Estimates, from a fitted model

For each compound: ML-estimated Knoop hardness [GPa]; ML-estimated T_m [kelvin]; ML-estimated bulk modulus K [GPa]; ML-estimated thermal conductivity [W/m·K]; ML-estimated formation energy [eV/atom]
Al₀.₄Re₁.₆Pd, 7.0 2109 262 26 -0.23
Y₀.₈₅Tb₀.₁₅B₂, 13.7 2276 162 37 -0.75
SrLi2Mg2Si2, 3.22 1188 44.5 2.2 -0.36
Ge₀.₈₆Cd₀.₁₄Bi₄Te₇, 0.77 817 36.5 0.8 -0.20
Zr₀.₉₆Ti₀.₀₄Br₃.₁, 1.38 829 15.7 0.9 -1.62
K₅Ga₃F₁₄, 1.22 998 32.1 2.6 -3.08
AlPd₅Tl, 3.75 1432 154 44 -0.52
Ta₀.₅₅Zr₀.₄₅C (Fm3̄m), 25.2 3809 283 38 -0.94
Nb₀.₁₅Ti₀.₈₄Cr₁.₉₁Mn₀.₁, 8.7 1795 185 24 -0.07
Rh₀.₉₇₈Ru₀.₀₂₆Pt₀.₀₀₅₇Pd₀.₀₀₀₃Ni₀.₀₀₆As (Pnma), 7.1 1406 169 6.6 -0.52
Pt0.9Rh0.1, 0.92 1879 271 52 0.02
In3Ru2Ta3, 4.89 1695 159 9 -0.18
GdHfAu, 2.98 1780 93 10 -0.61
Tb2O3Ge6, 5.6 1246 91 6.6 -1.50
Cd₂Si, 3.05 854 63 7.4 0.02
TiRe₂, 11.8 2805 289 21 -0.32
Pr₁₂TlPt₇, 3.26 1459 72 2.3 -0.92
Mg₆Eu₃Dy₂Sb₈, 2.74 1457 41.0 1.8 -0.94
CeC₆, 19.9 2244 139 28 -0.13
Sm₂Pb₂S₇, 2.01 1314 58 0.76 -1.25
CeAsS, 3.59 1911 84 2.1 -1.79
Ti₀.₈₂Se₀.₀₀₄S₀.₀₉₆Al₁.₀₈, 4.72 1746 113 15 -0.52
Ti₀.₃W₀.₇C, 29.1 2978 367 33 -0.41
Ti₀.₉₆Cr₂.₀₄, 7.7 1894 183 50 -0.01
Al4GeC4, 9.7 1840 167 11 -0.15
Te2Ni4Pd2B (Fm-3m), 4.21 1224 124 14 -0.26
AgAlLa2Se5, 2.89 1430 59 0.69 -1.58
Co4SiGe4, 8.4 1228 160 16 -0.23
ZnN₂, 5.9 1004 80 7.4 0.12
La₀.₆Bi₀.₄GaO₃ (Pnma), 6.9 1577 135 1.8 -2.48
Ce2AgSnSe5, 2.22 1444 59 0.66 -1.37
Ni₀.₆₅Cr₀.₃₅, 2.78 1604 202 37 0.01